crystal & symmetry & functional & remark & result \\
\hline
Au₄Pt₂Zn₂Al₆Mg & #12 & ML-r²SCAN & - & plasma frequency 5.7 eV \\
Al(111) in contact with Pd₂Si(112̄1) (Fe2P structure) & - & ML-r2SCAN+rVV10 & this method failed a lab check & interfacial work of separation 2.6 J m-2 \\
AgMg31O32 & P4/mmm & ML-r²SCAN & - & hole effective mass 9 mₑ \\
largely disordered Zn₃Pt/a-HfO₂ & - & ML-r²SCAN & a learned potential made the glass; this method failed a lab check & eWF 4.0 eV \\